Estimates, from a fitted model

# ML-estimated fundamental gap [electronvolts]; ML-estimated bulk modulus [GPa]; ML-estimated mean atomic volume [Å³]; ML-estimated formation enthalpy [eV/atom]
Zn0.73Mn0.27Ga2Se4 2.41, 48, 24.2, -0.80
Mn2TeO6 (No. 136) 1.91, 170, 10.77, -1.67
CsCaBr2.36F0.64 7.03, 22, 33.0, -2.60
Cs2ZrCu2Se4 2.20, 28, 28.0, -1.17
Gd6C3F5 0.94, 90, 16.30, -2.41
W6PrO12 0.58, 190, 11.86, -2.16
Ba4Sb3ClO8 3.20, 42, 20.9, -2.40
Yb4BaSe7 1.45, 61, 26.1, -1.99
PdO0.1Se0.9 0.47, 110, 18.46, -0.34
HfRb2Br2Cl4 4.41, 15, 30.8, -2.17
MoNa3Cl9 2.36, 15, 25.6, -1.47
Gd4InSbS9 2.11, 64, 22.6, -1.71
ZnCd3S2Br4 2.98, 28, 27.0, -0.99
K0.15FeAg0.85Se2 0.54, 32, 24.1, -0.36
Zn2AlInO5 3.59, 170, 11.44, -2.30
C13Cl16 4.23, 9, 19.95, -0.07
NaGdTe2 (No. 166) 2.14, 30, 32.0, -1.50
Zn0.22Mn0.78Ga2Se4 2.50, 44, 24.6, -0.79
PdRb2Se8 1.49, 17, 29.2, -0.51
H2Ru3Pb3Br20 1.40, 13, 29.5, -0.54
Ag2RbTeS6 2.05, 22, 25.4, -0.32
Ga3Zn2CaP5 1.41, 71, 19.72, -0.58
CdSnN2 (cadmium tin nitride) 0.89, 130, 15.05, 0.06
EuScS3 1.37, 77, 21.5, -2.20